CrNi2Rh (I-4m2)
functional: ML-r²SCAN
best-axis ρλ: 7.4 ×10⁻¹⁶ Ω m²

U3Al2 (Immm)
functional: ML-r²SCAN
best-axis ρλ: 11.7 ×10⁻¹⁶ Ω m²

AuRu2Sr3 (P4/mmm, no. 123)
functional: ML-r²SCAN
best-axis ρλ: 12.4 ×10⁻¹⁶ Ω m²

Hf3TeSe2 (P-62m, no. 189)
functional: ML-r2SCAN+rVV10
best-axis ρλ: 67.4 ×10⁻¹⁶ Ω m²

SrInCr3 (Cmcm)
functional: ML-r²SCAN
best-axis ρλ: 19.3 ×10⁻¹⁶ Ω m²

Al3Cu2RuZr2V (P-62m, no. 189)
functional: ML-r²SCAN
best-axis ρλ: 20.5 ×10⁻¹⁶ Ω m²

Ga2Zr (Immm, no. 71)
functional: ML-r²SCAN
best-axis ρλ: 20.9 ×10⁻¹⁶ Ω m²

AuNi7Cu2Fe2 (P-31m, no. 162)
functional: ML-r²SCAN
best-axis ρλ: 7.8 ×10⁻¹⁶ Ω m²

Mg2Ba5 (Ibam, no. 72)
functional: ML-r²SCAN
best-axis ρλ: 48.0 ×10⁻¹⁶ Ω m²

Pd2Fe2Rh3As4 (Pm, no. 6)
functional: ML-r²SCAN
best-axis ρλ: 26.1 ×10⁻¹⁶ Ω m²

NiAgBRh (Cmmm, no. 65)
functional: ML-r²SCAN
best-axis ρλ: 9.9 ×10⁻¹⁶ Ω m²

HfCaSi (P4/nmm, no. 129)
functional: ML-r²SCAN
best-axis ρλ: 19.4 ×10⁻¹⁶ Ω m²

Cr3Se2O4 (P3m1, no. 156)
functional: ML-r2SCAN+rVV10
best-axis ρλ: 25.4 ×10⁻¹⁶ Ω m²

Sr2RhCo3 (P4/mmm, no. 123)
functional: ML-r²SCAN
best-axis ρλ: 17.2 ×10⁻¹⁶ Ω m²

Ir19Ga9Y8 (C2/m, no. 12)
functional: ML-r²SCAN
best-axis ρλ: 17.3 ×10⁻¹⁶ Ω m²

Rh20Ba7B14 (Fmmm, no. 69)
functional: ML-r²SCAN
best-axis ρλ: 25.2 ×10⁻¹⁶ Ω m²

Sb3Cu4Au (P4/mmm, no. 123)
functional: ML-r²SCAN
best-axis ρλ: 10.1 ×10⁻¹⁶ Ω m²

Sn4InCu3La2 (P-4m2, no. 115)
functional: ML-r²SCAN
best-axis ρλ: 36.3 ×10⁻¹⁶ Ω m²

In4NiSc5 (P4/mmm, no. 123)
functional: ML-r²SCAN
best-axis ρλ: 14.0 ×10⁻¹⁶ Ω m²

SnAg5Cu5Mg6 (P-1, no. 2)
functional: ML-r²SCAN
best-axis ρλ: 12.6 ×10⁻¹⁶ Ω m²

HfAlSi3Ir5Rh (I-4m2, no. 119)
functional: ML-r²SCAN
best-axis ρλ: 13.1 ×10⁻¹⁶ Ω m²

Ni2WSe6 (C2/m, no. 12)
functional: ML-r²SCAN
best-axis ρλ: 27.5 ×10⁻¹⁶ Ω m²

Ca2AgGaB (P21/m)
functional: ML-r²SCAN
best-axis ρλ: 14.7 ×10⁻¹⁶ Ω m²

SrCu2GaAl2 (Cmcm)
functional: ML-r²SCAN
best-axis ρλ: 25.2 ×10⁻¹⁶ Ω m²

CoNi8Cu2 (C2/m)
functional: ML-r²SCAN
best-axis ρλ: 7.8 ×10⁻¹⁶ Ω m²

Ca2NiSn4Ge2 (I4/mmm)
functional: ML-r²SCAN
best-axis ρλ: 15.2 ×10⁻¹⁶ Ω m²

Re2Ga2Tm4La5B20 (P4/mmm, no. 123)
functional: ML-r²SCAN
best-axis ρλ: 29.3 ×10⁻¹⁶ Ω m²

GeCo5Si3 (Cmcm, no. 63)
functional: ML-r²SCAN
best-axis ρλ: 15.0 ×10⁻¹⁶ Ω m²

VCu3P8W4 (P3m1, no. 156)
functional: ML-r²SCAN
best-axis ρλ: 25.9 ×10⁻¹⁶ Ω m²

NbHf2N3 (Cmcm, no. 63)
functional: ML-r²SCAN
best-axis ρλ: 10.2 ×10⁻¹⁶ Ω m²

Rh20Sr7B14 (Fmmm, no. 69)
functional: ML-r²SCAN
best-axis ρλ: 24.5 ×10⁻¹⁶ Ω m²

Sn2IrSc6 (P-62m, no. 189)
functional: ML-r²SCAN
best-axis ρλ: 13.7 ×10⁻¹⁶ Ω m²